These calculated values have been blurred a little, so none is exact

We ran approximate r2SCAN on the Cu interstitial carrying total charge +1 in ZrSiO4 (zircon-type) and found that its hopping barrier for long-range diffusion (along [0 0 1]) is 0.17 eV.
When Na on interstitial sites carrying total charge +1 in ZnS in F-43m (zinc-blende) is calculated with approximate r2SCAN, the hopping barrier for long-range diffusion (in all three dimensions) is 1.31 eV.
When Br_int^-1 in TiO2 (rutile) is calculated with approximate HSE06 (remark: In r2SCAN another form that isn't compact lies up to 0.2 eV below the one that the barrier counts from; The lowest form's or the saddle's largest moves, in the smaller cell and then in HSE06, add up to over 0.8 Å, so HSE06's value is less sure), the hopping barrier for long-range diffusion (in all three dimensions) is 1.73 eV.
We ran approximate r2SCAN on Zr interstitial, q = +2 in quartz-type GeO2 (remark: At the highest saddle the closed shell isn't the lowest electronic state) and found that its energy barrier for diffusion (excluding formation) (along [0 0 1]) is 2.05 eV.